Estimated by a model fitted to DFT

We ran estimated r2SCAN+rVV10 on Fm-3m Au(110) on P63/mmc MoSe2(0001) (remark: this method failed a lab check: work of separation) and found that its work of separation is 0.91 J m⁻².
We ran estimated r2SCAN+rVV10 on F-43m TiCoSb(110) on Cmce LaOS(111) and found that its work of separation is 1.72 J m⁻².